{"formula": "CuPSe2", "sg": "Pnma, #62", "xc": "ML-DFT-r2SCAN", "shear modulus [GPa]": 19.1}
{"formula": "Au8Sc7Zr", "sg": "Fm-3m, #225", "xc": "ML-DFT-r2SCAN", "energy of formation [eV per atom]": -0.79}
{"formula": "AuCs12Si4Sn3", "sg": "R-3, #148", "case": "(0001) surface plane", "xc": "ML-DFT-r2SCAN", "surface energy [J/m²]": 0.14}
{"formula": "CdI3K", "sg": "R-3, #148", "xc": "ML-r2SCAN+rVV10", "hole mass [m_e]": 2.75}
{"formula": "F-43m ZnSe(111)A on P-3m1 Sm2O2S(0001)", "xc": "ML-r2SCAN+rVV10 with HSE06 band edges", "remark": "4f levels left out", "valence offset (film less substrate) [eV]": 1.01}
{"formula": "Ag2CdO4", "sg": "I41/a", "case": "(101) surface, from the bulk band edges", "xc": "ML-DFT-r2SCAN", "ionization potential [eV]": 6.44}
{"formula": "Hf9Sn4Te", "sg": "P63/mmc, #194", "case": "(21-30) surface plane", "xc": "ML-DFT-r2SCAN", "work function [eV]": 4.08}
{"formula": "germanium telluride", "sg": "Pnma, #62", "case": "(100) surface plane, from the bulk band edges", "xc": "ML-DFT-HSE06", "ionization potential [eV]": 4.51}